Properties predicted by machine learning for possibly hypothetical materials (not calculations)

Crystal, Symmetry, Functional, Shear modulus [GPa]
RbSnAs, P63mc, ML-r2SCAN, 18.2
monoclinic Fe15AgB16, C2, ML-r2SCAN, 149